Values estimated by a neural network for known or invented materials (not first-principles results).

ML-r²SCAN+rVV10 with HSE06 band edges run on KBr (110) (Fm-3m) grown on CaZrO₃ (001) (Pnma) finished: valence band lineup (KBr measured from CaZrO₃) = -0.44 eV
ML-r²SCAN, quasi-harmonic to first order run on scandium zirconium carbide ScZr₄C₆ (Cmcm) finished: average linear CTE at room temperature (r2SCAN) = 6.0 ppm/K
ML-r²SCAN+rVV10 run on P-6m2 LiPd(0001) on P63/mmc MoSe2(0001), fit 2 (remark: this method failed a lab check) finished: work of separation per unit area = 0.99 J/m2
ML-r²SCAN+rVV10 run on rubidium mercury bromide RbHgBr₃ (C2/c) finished: estimated band-gap energy = 1.93 eV
ML-HSE06 run on NaBO2 (Cc) finished: ε_∞ = 2.26
ML-r2SCAN run on intermetallic CoNb₂Cu₃ (P6₃/mcm) finished: estimated band-gap energy = 0.00 eV
ML-r2SCAN run on intermetallic Sr₃In (10-10) (P6₃/mmc) finished: electron work function = 2.56 eV
ML-HSE06 run on C2H6N4NaO4P (C2/c) finished: ε_∞ = 2.41
ML-HSE06 run on potassium iron molybdenum oxide KFeMoO₅ (Pnma) finished: estimated band-gap energy = 3.85 eV
ML-HSE06 + SOC run on AlₓGa₁₋ₓAs (x = 0.75)/HgₓZn₁₋ₓSe (x = 0.3125) heterostructure grown on GaAs(110) (remark: this method failed a lab check) finished: conduction band lineup (Hg₀.₃₁₂₅Zn₀.₆₈₇₅Se measured from Al₀.₇₅Ga₀.₂₅As) = -0.87 eV
ML-r2SCAN run on amorphous SiO2/HfO2 with an oxide layer of 75% U and 25% Sr (remark: a learned potential made the glass; this method failed a lab check; the HfO2 is largely crystalline) finished: V_th shift = -0.350 V
ML-r²SCAN with HSE06 band edges run on MgMoO4 (P2/c), Nd on Mo's site, in the growth that favours it most (remark: further charges may be stable) finished: defect formation energy with E_F halfway between the VBM and CBM = 5.61 eV
ML-r2SCAN run on Zn₂Ni₈Sb₂As (010) (Pc) finished: H adsorption energy (r2SCAN) = -0.71 eV
ML-r2SCAN run on intermetallic BaYRu (Amm2) finished: estimated band-gap energy = 0.00 eV
ML-r²SCAN+rVV10 run on CsDySb₂Te₅ (Pnma), neutral point defect V_{Te}, Te-rich finished: formation energy E_f = 1.57 eV
ML-r2SCAN run on HfZnGe3O9 (Pmmn) finished: clamped-ion permittivity ε_∞ computed with the r2SCAN functional = 4.05